Formula	Theory	Remark	Result
β-Al0.5In0.25Ga1.25O3/β-AlInxGa1−xO3 (x = 0.25) heterojunction, coherently strained to (001)-oriented β-Al0.5Ga1.5O3	an ML model of a dielectric-dependent hybrid with spin–orbit coupling	this method failed a lab check	conduction band step from β-Al0.5In0.25Ga1.25O3 to β-AlIn0.25Ga0.75O3 0.4 eV
Si0.28125Ge0.6875Sn0.03125/Ge heterojunction, coherently strained to (001)-oriented Si	ML-HSE06 with spin–orbit coupling	this method failed a lab check	conduction band step from Si0.28125Ge0.6875Sn0.03125 to Ge 0.1 eV